Estimated by a model fitted to DFT

zinc monoxide (ZnO), Ag–C complex (AgZn–CO) by ML-HSE06 (remark: shallow levels aren't counted) → (+5/+3) defect level above the top of the valence band 0.19 eV
cadmium(II) telluride (CdTe), interstitial vanadium diffusion, charge state +3 by ML-HSE06 → migration barrier 1.09 eV